Estimates, from a fitted model

For each compound: ML-estimated lattice parameter a [Å]; ML-estimated atomic volume Ω [Å³]; ML-estimated thermal conductivity [W m⁻¹ K⁻¹]; ML-estimated formation energy [eV atom⁻¹]
CrGaNiPd (F-43m), 5.57 13.32 14.7 -0.33
LaNbW (Im-3m), 4.78 22.7 12.9 0.13
Mo0.784W0.196Co0.01Fe0.01 (Im-3m), 3.74 15.51 76 0.01
SrHfSi3O9 (P-6c2), 7.1 13.51 2.52 -3.37
YbBi2Ag0.8Cl0.2O4 (P4/mmm), 4.50 15.98 1.73 -1.84
BaSm₂N₂ (P-3m1), 3.90 22.2 8.1 -1.26
BaGaSnH (P3m1), 4.54 24.2 3.63 -0.54
AgI₀.₁Cl₀.₉ (Fm-3m), 7.0 22.3 0.461 -0.61
PbSe₅Zn₄ (Fm-3m), 7.0 23.6 0.94 -0.69
Sr₁.₉₂Zn₀.₀₈Si (Fm-3m), 8.4 33.0 1.01 -0.43
CaCoI₅YbZn (P4mm), 7.6 34.6 0.67 -1.22
HoAs2BrO4 (P4/mmm), 3.99 15.55 1.92 -2.11
BaCe₂S₄ (I-43d), 9.1 25.5 1.07 -2.46
CsSr2Ni2F9 (R-3m), 5.33 15.15 1.79 -3.20
Sr₂YbSbO₆ (Fm-3m), 7.8 13.75 3.37 -3.04
KMg₄V₃O₁₂ (I-42d), 7.8 12.12 3.50 -2.75